ML estimates for known or invented materials:

We ran ML-r2SCAN+rVV10 on ZnSe(110) on top of CaF2(110) (remark: this method failed a lab check) and found that its work per unit area to separate the interface into two free surfaces is 0.60 J/m².